Predictions of a model fitted to DFT for real and hypothetical materials (not first-principles results):

ML-HSE06 run on Ca2Ta2S7 (space group #134) finished: estimated band-gap energy = 1.23 eV
ML-HSE06 run on Ra3Bi2MoO9 (space group #194) finished: estimated band-gap energy = 2.22 eV